Surrogate-model predictions

formula & symmetry & system & functional & migration barrier [eV] \\
\hline
monoclinic HfO$_{2}$ & P2$_{1}$/c & interstitial cobalt (Co$_{\mathrm{i}}$) diffusion, +3 charge state & estimated r2SCAN & 3.73 \\
SiC & F-43m & W migration by the interstitial mechanism, 3C, charge +6 & ML-predicted HSE06 & 3.74 \\
orthorhombic Si$_{2}$N$_{2}$O & Cmc2$_{1}$ & interstitial titanium (Ti$_{\mathrm{i}}$) diffusion, +1 charge state & ML-predicted r2SCAN & 0.72 \\
diamond-cubic C & Fd$\bar{3}$m & migration of the Ru$_{\mathrm{C}}$–V$_{\mathrm{C}}$ pair, neutral & estimated HSE06 & 8.17 \\